Estimates, from a fitted model

ML-estimated band gap energy [eV]:
Tl2NdCrTe4: 0.31
orthorhombic SnO₀.₄S₀.₆ (Pnma): 1.23
BaTeMo1.9Re0.1Se9: 1.06
P₂Au: 1.04
K₂FeCl₄: 3.17
Ge₁.₅₁Ba₀.₄₉Pr₂Te₅: 0.62
Hg₂N₃Cl: 2.71
Ag₆PSe₅I: 1.48